{"formula": "intermetallic Y4Co3Al16", "sg": "P4/mmm, No. 123", "xc": "ML-r2SCAN, quasi-harmonic to first order", "average linear CTE at room temperature (r2SCAN) [ppm/°C]": 10.3}
{"formula": "neodymium vanadate (NdVO4)", "sg": "P21/c, No. 14", "xc": "ML-DFT-r2SCAN", "orientation-averaged linear expansion coefficient α(300 K) [ppm/°C]": 7.5}
{"formula": "AlB3C3", "sg": "Pnma, No. 62", "xc": "ML-r2SCAN, quasi-harmonic to first order", "average linear CTE at room temperature (r2SCAN) [ppm/°C]": 3.1}
{"formula": "intermetallic Li2CoAl", "sg": "Fm-3m, No. 225", "xc": "ML-DFT-r2SCAN", "orientation-averaged linear expansion coefficient α(300 K) [ppm/°C]": 23.8}